Surrogate-model predictions

We ran surrogate r²SCAN+rVV10 on Ti5Si3(10-10) on YAg(100) and found that its work of separation is 2.94 J/m². When PrB6(111) on Na3As(0001) is calculated with surrogate r²SCAN+rVV10 (remark: this method failed a lab check: work of separation), the work of separation is 0.54 J/m². We ran surrogate r²SCAN+rVV10 on TaSi2(10-11) on Co2FeAl(111) and found that its work of separation is 4.88 J/m². We ran surrogate r²SCAN+rVV10 on WB(001) on V(110) and found that its work of separation is 5.98 J/m². When LuRh2(111) on VIr3(100) is calculated with surrogate r²SCAN+rVV10, the work of separation is 5.37 J/m². We ran surrogate r²SCAN+rVV10 on NiAl(110) on AgLaOS(001) (remark: this method failed a lab check: work of separation) and found that its work of separation is 1.76 J/m². When HfTe2(0001) on LuPd(100) is calculated with surrogate r²SCAN+rVV10, the work of separation is 1.7 J/m². When P-3m1 Sc2C(0001) on P3121 GeO2(10-10) is calculated with surrogate r²SCAN+rVV10 (remark: this method failed a lab check: work of separation), the work of separation is 4.57 J/m². We ran surrogate r²SCAN+rVV10 on Ti4O5(001) on NbAs(001) and found that its work of separation is 3.15 J/m². We ran surrogate r²SCAN+rVV10 on HoTl(110) on HfSi(110) and found that its work of separation is 2.42 J/m². When IrP3(100) on SnF4(001) is calculated with surrogate r²SCAN+rVV10, the work of separation is 0.28 J/m². We ran surrogate r²SCAN+rVV10 on YPt3(111) on AgCoO2(0001) (remark: this method failed a lab check: work of separation) and found that its work of separation is 2.83 J/m². When LaSb(100) on FeSe2(001) is calculated with surrogate r²SCAN+rVV10 (remark: this method failed a lab check: work of separation), the work of separation is 1.11 J/m². We ran surrogate r²SCAN+rVV10 on ScAl3(100) on CaAg(010) and found that its work of separation is 1.58 J/m². We ran surrogate r²SCAN+rVV10 on PbSb2O6(11-20) on MgF2(101) and found that its work of separation is 0.84 J/m². We ran surrogate r²SCAN+rVV10 on Ir(111) on CaTe(100) (remark: this method failed a lab check: work of separation) and found that its work of separation is 1.56 J/m². When Sr(001) on Na2O(110) (antifluorite structure) is calculated with surrogate r²SCAN+rVV10 (remark: this method failed a lab check: a work of adhesion's change between two substrates), the work of separation is 0.98 J/m². When Sn(100)/NaTaO3(120) (orthorhombic perovskite structure) is calculated with surrogate r²SCAN+rVV10 (remark: this method failed a lab check: a work of adhesion's change between two substrates), the work of separation is 0.45 J/m². When Nb3Te(110) on Ag(111) is calculated with surrogate r²SCAN+rVV10, the work of separation is 2.96 J/m². When NbSb2(10-1) on Zr2N2S(0001) is calculated with surrogate r²SCAN+rVV10 (remark: this method failed a lab check: work of separation), the work of separation is 0.56 J/m². We ran surrogate r²SCAN+rVV10 on Co(0001)/LiGaO2(010) (β-NaFeO2 structure) (remark: this method failed a lab check: a work of adhesion's change between two substrates) and found that its work of separation is 1.67 J/m². We ran surrogate r²SCAN+rVV10 on cubic ZrO2(111) on Na3OCl(100) and found that its work of separation is 1.55 J/m². We ran surrogate r²SCAN+rVV10 on AgCu2PS4(110) on Ag2GeS3(110) and found that its work of separation is 0.32 J/m². We ran surrogate r²SCAN+rVV10 on Cu3Ge(001) on Ge2As2Te5(0001) (remark: this method failed a lab check: work of separation) and found that its work of separation is 0.92 J/m².